Estimated by a model fitted to DFT

When a TbHg (110) [Pm-3m]/Si (100) [Fd-3m] stack is calculated with ML-estimated r²SCAN+rVV10 (remark: this method failed a lab check: work of separation), the work of separation is 2.25 J/m².

We ran ML-estimated r²SCAN+rVV10 on a Co2FeAl (100) [Fm-3m]/TaO2 (110) [P42/mnm] stack and found that its work of separation is 2.21 J/m².

When an InBi (001) [P4/nmm]/Zr3Te (100) [I-4] stack is calculated with ML-estimated r²SCAN+rVV10, the work of separation is 1.88 J/m².

We ran ML-estimated r²SCAN+rVV10 on a ScPd3 (111) [Pm-3m]/YP (100) [Fm-3m] stack and found that its work of separation is 2.07 J/m².

When BaSO4 (100) with a Pb (001) overlayer is calculated with ML-estimated r²SCAN+rVV10 (remark: this method failed a lab check: a work of adhesion's change between two substrates), the work of separation is 0.36 J/m².

When a CuTe (001) [Pmmn]/LaNi2 (111) [Fd-3m] stack is calculated with ML-estimated r²SCAN+rVV10, the work of separation is 1.6 J/m².

We ran ML-estimated r²SCAN+rVV10 on a LaSe (100) [Fm-3m]/CuI (100) [F-43m] stack (remark: this method failed a lab check: work of separation) and found that its work of separation is 0.73 J/m².

We ran ML-estimated r²SCAN+rVV10 on Fm-3m Rh(111) on P21/c MoO2(010) and found that its work of separation is 1.99 J/m².

We ran ML-estimated r²SCAN+rVV10 on a HfS3 (001) [P21/m]/KSmS2 (10-14) [R-3m] stack and found that its work of separation is 0.31 J/m².

We ran ML-estimated r²SCAN+rVV10 on C49-structured TiSi2 (001) with a CuZn (110) overlayer (remark: this method has passed no lab check, and failed one on pairs that react) and found that its work of separation is 2.56 J/m².

We ran ML-estimated r²SCAN+rVV10 on a TaNi3 (001) [Pmmn]/Hf (10-11) [P63/mmc] stack and found that its work of separation is 4.55 J/m².

When a Mo (100) [Im-3m]/CuSe2 (101) [Pnnm] stack is calculated with ML-estimated r²SCAN+rVV10, the work of separation is 4.62 J/m².

When a ZnGa2Te4 (100) [I-4]/CuCrO2 (01-12) [R-3m] stack is calculated with ML-estimated r²SCAN+rVV10, the work of separation is 0.56 J/m².

When a TiB (001) [Pnma]/ZnIn2Te4 (100) [I-4] stack is calculated with ML-estimated r²SCAN+rVV10 (remark: this method failed a lab check: work of separation), the work of separation is 1.76 J/m².

When a Na (110) [Im-3m]/BaMg2Bi2 (0001) [P-3m1] stack is calculated with ML-estimated r²SCAN+rVV10 (remark: this method failed a lab check: work of separation), the work of separation is 0.5 J/m².

We ran ML-estimated r²SCAN+rVV10 on I4/mmm TiAl3(001) on I4/mmm SnF4(001) (remark: this method failed a lab check: work of separation) and found that its work of separation is 2.13 J/m².